* Ba₃Sc₄O₉ (space group R3̄m), antisite scandium on the barium sublattice: ML-r2SCAN with HSE06 band edges (remark: further charges may be stable) trap level Et − Ev (+/0) 4.02 eV
* Rb₂LiGaO₃ (space group C2), (0 0 1) face: ML-DFT (r2SCAN) E_vac − E_VBM 3.08 eV
* SrY₂O₄ (space group Fd3̄m), oxygen-site bromine: ML-hybrid DFT (HSE06) (remark: further charges may be stable) trap level Et − Ev (+/0) 5.02 eV
* Mg₂HgSe₃ (space group Cc), mercury-site samarium: ML-hybrid DFT (HSE06) (remark: further charges may be stable; 4f levels left out) trap level Et − Ev (+/0) 2.20 eV
* AgMnS₂ (space group R3m), Ag and Mn on each other's sites, charge: 0: ML-DFT (r2SCAN) total energy change on exchanging the positions of two nearby atoms 0.79 eV
* Gd₃Os (space group P4/nmm): ML-DFT (r2SCAN) unscreened plasma frequency ωp from the r²SCAN functional 2.47 eV
* Cu₃Au(111) deposited on C54-structured TiSi₂(001): ML-r2SCAN+rVV10 (remark: this method failed a lab check) work of separation W_sep 2.93 J/m²
* BaBeSe₂ (space group P2₁/c): ML-r2SCAN+rVV10 bulk modulus 41.0 GPa
* HgSiTe (space group P3m1), neutral mercury vacancy, at the Hg-rich extreme: ML-r2SCAN+rVV10 formation energy 0.25 eV
* Pt2ZrSc (space group Fm-3m): ML-DFT (r2SCAN) formation energy from the elements -1.18 eV atom⁻¹
* NiAl(110)/1L-GeS junction: ML-r2SCAN+rVV10 with HSE06 band edges (remark: this method failed a lab check) n-type barrier height 1.15 eV
* ZrC(100)/1L-HfSe₂ junction: ML-r2SCAN+rVV10 work of separation without relaxation 0.69 J/m²
* CaTa₂O₆ (space group R3): ML-DFT (r2SCAN) optical dielectric constant 4.62
* Cmcm NiB(111) on P42/mnm SnO2(110): ML-r2SCAN+rVV10 (remark: this method failed a lab check) work of separation W_sep 1.59 J/m²
* amorphous aluminum silicon boron oxynitride (Si/(Al+Si+B) = 0.25, B/(Al+Si+B) = 0.14, N/(N+O) = 0.51): ML-r2SCAN with HSE06's shift (remark: a learned potential made the glass; this method failed a lab check) predicted Eg (Tauc) 4.82 eV
* GaAs2 (space group P21/c), (100) surface, from the bulk band edges: ML-hybrid DFT (HSE06) E_vac − E_VBM 4.88 eV